In2AsP(110) with a TiAl2 overlayer / ML-r2SCAN with HSE06 band edges (remark: this method failed a lab check) / electron barrier: -0.19 eV
YRh2 on ZnSe(110) / ML-r2SCAN with HSE06 band edges (remark: this method failed a lab check) / electron barrier: 0.60 eV
1L PtS2/PdTe2 interface / ML-r2SCAN+rVV10 with HSE06 band edges (remark: this method failed a lab check) / electron barrier: 0.74 eV
orthorhombic Al5Au5Ba2 (Amm2) / ML-r2SCAN / bulk modulus: 78 GPa
hexagonal PbAgNd (P63mc) / ML-r2SCAN / bulk modulus: 66 GPa
crystalline Al3WN4/a-ZrO2 / ML-r2SCAN (remark: a learned potential made the glass) / unrelaxed work of separation: 3.11 J/m²
Rb2ZrO3 (Cmcm) / ML-r2SCAN / electronic permittivity by r2SCAN: 3.11
Fe(SO2)(AsF6) (P21/c) / ML-r2SCAN / shear modulus: 10.3 GPa
amorphous Si66B16Ge10P8 oxide / ML-r2SCAN+rVV10 (remark: a learned potential made the glass) / Young's modulus: 54 GPa
monoclinic C6H14Se4 (C2/c), (310) slab / ML-r2SCAN+rVV10 / surface energy: 0.15 J/m2
trigonal Pt2Al5Nb2Ti3Ta4 (P-3m1) / ML-r2SCAN / shear modulus: 91 GPa
crystalline Hf3PdN4/a-ZrO2, with 2 interfacial O atoms per nm² / ML-r2SCAN (remark: a learned potential made the glass; this method failed a lab check) / effective work function: 3.83 eV